* BaSnS2 (Pmc21): ML-r2SCAN Debye temperature from the mean phonon frequency 277 K
* Cu3GeSe4 (Pmm2): ML-r2SCAN+rVV10 volumetric mass density 5.8 g/cm3
* AuSn6Ni (Pbca): ML-r2SCAN E_form (SOC) 0.0 eV/atom
* PdIrHgRa (Cmc21): ML-r2SCAN largest local moment 0.33 μ_B
* Zr7Ti (Immm): ML-r2SCAN −Re(ε)/Im(ε) at a wavelength of 633 nm 0.1
* Be2CuMn (P4/mmm): ML-r2SCAN L* (CIELAB colour) 78
* Re (0001)/KBr (001): ML-r2SCAN+rVV10 (remark: this method failed a lab check) Wad (capped at 2γ_metal) 0.46 J m⁻²
* Zr2TiCu (I-42d): ML-r2SCAN −Re(ε)/Im(ε) at a wavelength of 633 nm 0.4
* Pb2Cd2Sr3 (Immm): ML-r2SCAN AU 0.5
* Nb3Ge (110)/Pt2Ge3 (100) stack: ML-r2SCAN+rVV10 minimum distance across the interface d_min 2.5 Å
* SrSnB2O6 (R-3): ML-r2SCAN E_ZPE 96 meV atom⁻¹
* ThReS2Br4Cl2 (P-1): ML-r2SCAN+rVV10 shifted to the HSE06 gap optical anisotropy Δn (589 nm) 0.3